Estimates for ideal, clean interfaces

zirconium nitride (100) (Fm-3m) grown on krypton difluoride (112) (I4/mmm) / ML-predicted r²SCAN+rVV10 (remark: this method failed a lab check: work of separation) / work of separation: 5.25 J m⁻²
carbon (111) (Fd-3m) grown on lithium antimonide (111) (Fm-3m) / ML-predicted r²SCAN+rVV10 / work of separation: 1.94 J m⁻²
holmium (10-11) (P63/mmc) grown on ditungsten boride (211) (I4/mcm) / ML-predicted r²SCAN+rVV10 / work of separation: 3.83 J m⁻²
Mo3Ga (100) (Pm-3n) grown on potassium iodide (100) (Fm-3m) / ML-predicted r²SCAN+rVV10 (remark: this method failed a lab check: work of separation) / work of separation: 0.89 J m⁻²
FeAl6 (001) (Cmcm) grown on CaIr2P2 (10-10) (P3221) / ML-predicted r²SCAN+rVV10 (remark: this method failed a lab check: work of separation) / work of separation: 2.64 J m⁻²
tungsten (110) (Pm-3n) grown on rubidium hexachlorostannate (110) (Fm-3m) / ML-predicted r²SCAN+rVV10 (remark: this method failed a lab check: work of separation) / work of separation: 1.43 J m⁻²
Nb2AlC (0001) (P63/mmc) grown on zinc metasilicate (100) (C2/c) / ML-predicted r²SCAN+rVV10 (remark: this method failed a lab check: work of separation) / work of separation: 2.72 J m⁻²
tantalum monoboride (111) (Cmcm) grown on tantalum diboride (0001) (P6/mmm) / ML-predicted r²SCAN+rVV10 / work of separation: 5.53 J m⁻²
Cmcm Y3Ge4(001) on P-421c Pd4Se(001) / ML-predicted r²SCAN+rVV10 / work of separation: 3.77 J m⁻²
Nb6C5 (11-1) (C2/m) grown on lanthanum disilicate (001) (P21/c) / ML-predicted r²SCAN+rVV10 (remark: this method failed a lab check: work of separation) / work of separation: 1.51 J m⁻²
F-43m BeTe(111)A on R-3m SmSI(0001) / ML-predicted r²SCAN+rVV10 / work of separation: 0.42 J m⁻²
HoRh (100) (Pm-3m) grown on Nb3B2 (111) (P4/mbm) / ML-predicted r²SCAN+rVV10 / work of separation: 4.69 J m⁻²
barium metaniobate (001) (C2221) grown on lanthanum nitride (100) (Fm-3m) / ML-predicted r²SCAN+rVV10 / work of separation: 1.84 J m⁻²
technetium (10-11) (P63/mmc) grown on tantalum disilicide (0001) (P6422) / ML-predicted r²SCAN+rVV10 / work of separation: 5.35 J m⁻²
rhodium (100) (Fm-3m) grown on yttrium phosphide (100) (Fm-3m) / ML-predicted r²SCAN+rVV10 / work of separation: 3.23 J m⁻²
lead fluoride (110) (fluorite structure)/cobalt aluminide (110) interface / ML-predicted r²SCAN+rVV10 (remark: this method failed a lab check: a work of adhesion's change between two substrates) / work of separation: 0.88 J m⁻²
ZrO2-terminated barium zirconate (001) (cubic perovskite structure)/vanadium (110) interface / ML-predicted r²SCAN+rVV10 (remark: this method failed a lab check: a work of adhesion's change between two substrates) / work of separation: 1.95 J m⁻²
barium fluoride (111) (Fm-3m) grown on MgAl2Se4 (0001) (R-3m) / ML-predicted r²SCAN+rVV10 / work of separation: 0.22 J m⁻²
palladium ditelluride (0001) (P-3m1) grown on PtCoO2 (0001) (R-3m) / ML-predicted r²SCAN+rVV10 / work of separation: 3.4 J m⁻²
iridium oxide (101) (P42/mnm) grown on dirhodium phosphide (111) (Fm-3m) / ML-predicted r²SCAN+rVV10 / work of separation: 2.15 J m⁻²
lanthanum dihydride (110) (Fm-3m) grown on silver (110) (Fm-3m) / ML-predicted r²SCAN+rVV10 / work of separation: 1.69 J m⁻²
lithium (100) (Im-3m) grown on barium bromide (100) (Pnma) / ML-predicted r²SCAN+rVV10 (remark: this method failed a lab check: work of separation) / work of separation: 0.42 J m⁻²
zinc metasilicate (110) (C2/c) grown on silver indium sulfide (110) (I-42d) / ML-predicted r²SCAN+rVV10 / work of separation: 0.74 J m⁻²
silver (100) (Fm-3m) grown on potassium antimonide (10-11) (P63/mmc) / ML-predicted r²SCAN+rVV10 (remark: this method failed a lab check: work of separation) / work of separation: 0.8 J m⁻²
Fm-3m Cu(100) on Cmcm VB(010) / ML-predicted r²SCAN+rVV10 / work of separation: 3.58 J m⁻²
titanium aluminide (001) (P4/mmm) grown on ruthenium ditelluride (110) (Pa-3) / ML-predicted r²SCAN+rVV10 (remark: this method failed a lab check: work of separation) / work of separation: 3.41 J m⁻²
Gd3GaO6 (110) (Cmc21) grown on gallium antimonide (110) (F-43m) / ML-predicted r²SCAN+rVV10 / work of separation: 0.5 J m⁻²
V8N (100) (P42/mnm) grown on germanium telluride (11-20) (R3m) / ML-predicted r²SCAN+rVV10 (remark: this method failed a lab check: work of separation) / work of separation: 2.99 J m⁻²
Pm-3n Mo3Ga(110) on Fm-3m RbBr(100) / ML-predicted r²SCAN+rVV10 (remark: this method failed a lab check: work of separation) / work of separation: 0.67 J m⁻²
R-3m LiRhO2(10-14) on Fddd BaAu2P4(111) / ML-predicted r²SCAN+rVV10 / work of separation: 1.36 J m⁻²
chromium (110) (Im-3m) grown on trinickel diselenide (10-11) (R32) / ML-predicted r²SCAN+rVV10 / work of separation: 2.48 J m⁻²
sodium chloride (100) (Fm-3m) grown on zinc chloride (100) (Pna21) / ML-predicted r²SCAN+rVV10 / work of separation: 0.4 J m⁻²